Output of a DFT surrogate for real and hypothetical materials (not calculations)

Ac2O2(CN2) in Cmce; ML-r2SCAN meta-GGA; electron effective mass 0.79 electron masses
LiTl$_{3}$Co$_{2}$Cl$_{8}$ in P$\bar{3}$m1; ML-r2SCAN+U+rVV10; electron effective mass 6.3 electron masses
H$_{16}$C$_{11}$INO$_{4}$ in Cc; ML-r2SCAN+rVV10; electron effective mass 8.4 electron masses
SrBi$_{2}$S$_{4}$ in Pnma; ML-r2SCAN+rVV10; electron effective mass 0.48 electron masses
As$_{2}$GeS$_{4}$ in Pma2; ML-r2SCAN, over all directions; electron effective mass 0.69 electron masses
BiZn$_{7}$O$_{3}$F$_{13}$ in P2$_{1}$; ML-r2SCAN+rVV10; electron effective mass 0.56 electron masses
Tl$_{4}$Se$_{3}$S$_{3}$ in C2; ML-r2SCAN+rVV10; electron effective mass 0.32 electron masses
VIn2Co3Ag6Br18 in P63/m; ML-r2SCAN+U+rVV10; electron effective mass 11.1 electron masses